{"compound": "amorphous Si81Ti11Al8 oxynitride with 12% N", "method": "ML-HSE06 hybrid DFT", "remark": "a learned potential made the glass", "estimated electronic band gap taking tail states into account [eV]": 3.68}
{"compound": "amorphous aluminum scandium oxynitride (Al0.71Sc0.29O1.147N0.235)", "method": "ML-r2SCAN meta-GGA", "remark": "a learned potential made the glass", "estimated electronic band gap taking tail states into account [eV]": 3.30}
{"compound": "amorphous Se0.65Ge0.35", "method": "ML-HSE06 hybrid DFT", "remark": "a learned potential made the glass", "estimated bandgap without tail states [eV]": 2.14}
{"compound": "amorphous Si68Ta24Ti8 oxynitride with 39% N", "method": "ML-r2SCAN meta-GGA", "remark": "a learned potential made the glass", "estimated electronic band gap taking tail states into account [eV]": 2.14}